Li2TiO(WO4)2 in Pm was studied in ML-r²SCAN+U shifted to the HSE06 gap, where its birefringence in the long-wavelength limit equals 0.139. Within ML-r²SCAN shifted to the HSE06 gap, Ga₂N₃Rb₃ in No. 148 is found to have a birefringence in the long-wavelength limit of 0.108. F₃MoO₃Rb₃ in No. 146 was studied in ML-r²SCAN shifted to the HSE06 gap, where its birefringence in the long-wavelength limit equals 0.121. C15H9Br3N2O4Se in P-1 was studied in ML-r²SCAN+rVV10 shifted to the HSE06 gap, where its birefringence in the long-wavelength limit equals 0.49. Li₂NaSbSe₄ in No. 121 was studied in ML-r²SCAN+rVV10 shifted to the HSE06 gap, where its birefringence in the long-wavelength limit equals 0.035. N₂O₂Rb₄W in No. 2 was studied in ML-r²SCAN shifted to the HSE06 gap, where its birefringence in the long-wavelength limit equals 0.101. Mn₂Se₄Ta in No. 2 was studied in ML-r²SCAN+rVV10 shifted to the HSE06 gap, where its birefringence in the long-wavelength limit equals 0.65. CaLi₂Sn₂Te₄ in No. 166 was studied in ML-r²SCAN+rVV10 shifted to the HSE06 gap, where its birefringence in the long-wavelength limit equals 0.144. Within ML-r²SCAN shifted to the HSE06 gap + spin-orbit coupling, CsS₈Tb₅ in No. 12 is found to have a birefringence in the long-wavelength limit of 0.071. Within ML-r²SCAN+U shifted to the HSE06 gap, BiO₆RbTi₂ in No. 146 is found to have a birefringence in the long-wavelength limit of 0.116. Within ML-r²SCAN+U shifted to the HSE06 gap, Mg2MnWO6 in P21/c is found to have a birefringence in the long-wavelength limit of 0.068. Within ML-r²SCAN shifted to the HSE06 gap, O₁₇Tl₄W₅ in No. 2 is found to have a birefringence in the long-wavelength limit of 0.084. Within ML-r²SCAN+U shifted to the HSE06 gap, Co₆MgO₁₆Zn₄ in No. 8 is found to have a birefringence in the long-wavelength limit of 0.250. Within ML-r²SCAN+U shifted to the HSE06 gap, As₂HgMoO₈ in No. 148 is found to have a birefringence in the long-wavelength limit of 0.073. Within ML-r²SCAN shifted to the HSE06 gap + spin-orbit coupling, F₈Sc₂Sn in No. 12 is found to have a birefringence in the long-wavelength limit of 0.054. La2AgSbS3O3 in R3 was studied in ML-r²SCAN+rVV10 shifted to the HSE06 gap, where its birefringence in the long-wavelength limit equals 0.050. RbCrUCl6 in P-31c was studied in ML-r²SCAN+U+rVV10 shifted to the HSE06 gap, where its birefringence in the long-wavelength limit equals 0.091. MnNa₄O₆Pd in No. 5 was studied in ML-r²SCAN+U shifted to the HSE06 gap, where its birefringence in the long-wavelength limit equals 0.232. O₈PPtTaV in No. 2 was studied in ML-r²SCAN shifted to the HSE06 gap, where its birefringence in the long-wavelength limit equals 0.182. barium arsenide in No. 164 was studied in ML-r²SCAN+rVV10 shifted to the HSE06 gap, where its birefringence in the long-wavelength limit equals 0.095. Within ML-r²SCAN+rVV10 shifted to the HSE06 gap, O₅P₄ in No. 11 is found to have a birefringence in the long-wavelength limit of 0.161. Na4Sc3BiO8 in R-3m was studied in ML-r²SCAN+rVV10 shifted to the HSE06 gap, where its birefringence in the long-wavelength limit equals 0.147. Li₂(Se₂H₄)(CH₄)₂ in No. 19 was studied in ML-r²SCAN+rVV10 shifted to the HSE06 gap, where its birefringence in the long-wavelength limit equals 0.034. SrGeSi2O7 in C2 was studied in ML-r²SCAN shifted to the HSE06 gap, where its birefringence in the long-wavelength limit equals 0.027.